Surrogate-model predictions

4H-SiC, nearest-neighbor pair of Ge at a C site and substitutional F on the C sublattice by surrogate HSE06 → pair binding energy for a Fermi level at mid-gap 1.03 eV